| Formula | Space group | Case | Method | Heat of solution ΔH_sol from the pure element [eV] |
|---|---|---|---|---|
| lanthanum (La) | Cmce | Pt in dilute solid solution | ML-r2SCAN+rVV10 | -1.88 |
| chromium (Cr) | I4̄3m | Ir in dilute solid solution | ML-DFT (r2SCAN) | -0.42 |